Approximate values from a learned model for real and hypothetical materials

We ran ML-DFT (r2SCAN) on the (0001) surface of Sc6TeO12 (R-3) (from the bulk band edges) and found that its ionization energy is 7.1 eV. We ran ML-hybrid DFT (HSE06) on the BeMg2SrTe4 (111) surface (Pbam) (from the bulk band edges) and found that its ionization energy is 5.2 eV.